# Predictions of a model fitted to DFT for real and hypothetical materials

Calculations on amorphous Sb27Ge7Si7Se59 with ML-HSE06 (remark: a learned potential made the glass) yield an estimated energy gap excluding band tails of 2.1 eV.
With ML-r²SCAN, we obtain for Sc$_4$MgSnCs$_6$S$_{12}$ (03-2) [P-1] an E$_{vac}$ − E$_{VBM}$ of 4.2 eV.
Calculations on the interface of ZnTe with In$_{0.5}$Al$_{0.5}$As$_{0.5}$Sb$_{0.5}$, (001) orientation, at the in-plane lattice constant of In$_{0.125}$Ga$_{0.875}$Sb with ML-HSE06 with spin–orbit coupling (remark: this method failed a lab check) yield a valence band offset E$_v$(ZnTe) − E$_v$(In$_{0.5}$Al$_{0.5}$As$_{0.5}$Sb$_{0.5}$) of -0.2 eV.
With ML-r2SCAN+rVV10, we obtain for Li$_2$SO$_4$ (dilithium sulfate) [C2/c] an estimated bandgap energy of 7.0 eV.